Machine-learning estimates, not calculations

estimated r2SCAN+rVV10 gives P-421c Pd4Se(100) on I-42d CuGaS2(101) (remark: this method failed a lab check: work of separation) an interface separation energy of 1.9 J/m^2.
estimated r2SCAN+rVV10 gives an orthorhombic AuSn$_4$(001)/tetragonal Ta$_2$Ni(110) junction an interface separation energy of 3.32 J/m^2.
estimated r2SCAN+rVV10 predicts that I4122 CdAs2(110) on P63mc InN(10-10) has an interface separation energy of 1.14 J/m^2.
estimated r2SCAN+rVV10 predicts that a tetragonal V$_8$N(100)/orthorhombic PtGe(101) junction has an interface separation energy of 4.29 J/m^2.
estimated r2SCAN+rVV10 predicts that Co(0001) on N-ended TaN(10−12) (tungsten carbide structure) (remark: this method has passed no lab check, and failed one on pairs that react) has a work of interfacial separation per unit area of 2.76 J/m^2.
estimated r2SCAN+rVV10 gives a tetragonal VNi$_3$(101)/cubic SrCl$_2$(111) junction (remark: this method failed a lab check: work of separation) an interface separation energy of 0.78 J/m^2.
estimated r2SCAN+rVV10 predicts that a cubic YNi$_2$(111)/rhombohedral Sb$_2$Te$_2$Se(0001) junction (remark: this method failed a lab check: work of separation) has an interface separation energy of 1.76 J/m^2.
estimated r2SCAN+rVV10 gives Pm-3m ErMg(100) on P63mc MoN(10-10) an interface separation energy of 3.81 J/m^2.